Q: What does ML-r2SCAN give for neutral V_{O} in TiGeO4 [F-43m] (O-rich growth conditions)?
A: The ΔEf is 4.29 eV.

Q: What does ML-r2SCAN give for neutral V_{Fe} in Au2Mn3Fe [R-3m] (Fe-rich growth conditions)?
A: The ΔEf is 1.00 eV.